Estimated by a model fitted to DFT

{"compound": "alpha-Al₂O₃", "system": "Ba-for-Al substitution neighboring a Sc-for-Al substitution", "method": "ML-DFT-HSE06", "remark": "shallow levels aren't counted", "transition level above valence band (0/-1) [eV]": 1.68}
{"compound": "C", "space_group": "Fd3̄m", "system": "substitutional P impurity neighboring a substitutional Pd impurity", "method": "ML-DFT-HSE06", "binding energy (positive if they attract) (Fermi level at mid-gap) [eV]": 0.96}
{"compound": "beta-Ga2O3", "space_group": "C2/m", "system": "Fe on Ga's site next to interstitial Cl", "method": "estimated DFT-HSE06", "remark": "shallow levels aren't counted", "transition level above valence band (0/-1) [eV]": 3.55}
{"compound": "HfO₄Zr", "space_group": "Pc", "system": "Be-for-Zr substitution neighboring a Mg-for-Hf substitution, alloy with ordered site occupancy", "method": "ML-predicted DFT-HSE06", "binding energy (positive if they attract) (between neutral defects) [eV]": 1.89}
{"compound": "2H-Se₂W", "system": "Ga-for-W substitution neighboring a Mo-for-W substitution", "method": "ML-predicted DFT-HSE06", "binding energy (positive if they attract) (Ga_W(-2) + Mo_W(0) → Ga_W–Mo_W(-2)) [eV]": -0.13}
{"compound": "zinc-blende CSi", "system": "P-for-Si substitution neighboring a Si monovacancy", "method": "surrogate DFT-HSE06", "remark": "shallow levels aren't counted", "transition level above valence band (+1/0) [eV]": 0.73}
{"compound": "ceria (CeO₂)", "space_group": "Fm3̄m", "system": "C-for-O substitution neighboring a Cl-for-O substitution", "method": "ML-DFT-HSE06", "binding energy (positive if they attract) (C_O(0) + Cl_O(+1) → C_O–Cl_O(+1)) [eV]": 0.57}
{"compound": "zinc-blende ZnSe", "space_group": "F-43m", "system": "C on Se's site next to a vacancy of Zn", "method": "ML-predicted DFT-HSE06", "binding energy (positive if they attract) (C_Se(0) + v_Zn(0) → C_Se–v_Zn(0)) [eV]": 1.66}
{"compound": "InGaZnO4", "space_group": "P2/m", "system": "vacancy of Zn next to interstitial Be, an ordered alloy", "method": "estimated DFT-HSE06", "binding energy (positive if they attract) (v_Zn(0) + Be_i(+2) → v_Zn–Be_i(+2)) [eV]": 1.77}
{"compound": "bixbyite O₃Y₂", "system": "interstitial Ge diffusion, 2- charge state", "method": "surrogate DFT-r2SCAN", "migration barrier [eV]": 1.33}
{"compound": "rutile O₂Ti", "space_group": "P4₂/mnm", "system": "Si-for-Ti substitution neighboring the H interstitial", "method": "ML-estimated DFT-HSE06", "binding energy (positive if they attract) (Si_Ti(0) + H_i(+1) → Si_Ti–H_i(+1)) [eV]": 0.17}
{"compound": "monoclinic ZrO2", "space_group": "P21/c", "system": "Mg on Zr's site next to P on O's site", "method": "estimated DFT-HSE06", "remark": "shallow levels aren't counted", "transition level below conduction band (+3/+1) [eV]": 2.41}